Surrogate-model predictions

silicon, N at an interstitial site as a nearest neighbour of the K_i defect / ML-predicted HSE06 / stabilization energy of the pair in K_i(+1) + N_i(+1) → K_i–N_i(+2): 0.27 eV
cubic InP in F-43m, Se-on-P substitution adjacent to the Co_i defect / ML-estimated HSE06 / energy released by the reaction Se_P(+1) + Co_i(+1) → Se_P–Co_i(+2): -0.36 eV
diamond, nearest-neighbor pair of an O_i interstitial and a Be_i interstitial / estimated HSE06 / binding energy of the complex formed via Be_i(+1) + O_i(0) → Be_i–O_i(+1): 1.48 eV
alpha-alumina, N atom occupying an O lattice site adjacent to vanadium in an interstitial position / estimated DFT-HSE06 / binding energy Eb (energy released on pairing) for N_O^{×} + vanadium_i^{••} → (N_O-vanadium_i)^{••}: 2.13 eV
cubic Y2O3, F_O-Sb_Y complex / ML-predicted HSE06 / binding energy (positive if they attract) (F_O(+1) + Sb_Y(+2) → F_O–Sb_Y(+3)): -0.39 eV
polar orthorhombic HfO2 in Pca21, nearest-neighbor pair of a Lu_Hf substitution and a F atom occupying an O site / surrogate HSE06 / stabilization energy of the pair in F_O(-1) + Lu_Hf(-1) → F_O–Lu_Hf(-2): 0.22 eV
hexagonal La2O3 in P-3m1, complex of silver in place of one lanthanum atom and a Fe_i interstitial / ML-predicted HSE06 / fixed-charge binding energy (q = -1): 0.96 eV
α-quartz SiO2, Nb on the Si site paired with a Zn_Si substitution / ML-predicted HSE06 / binding energy for Nb_Si(+1) + Zn_Si(-2) → Nb_Si–Zn_Si(-1): 2.39 eV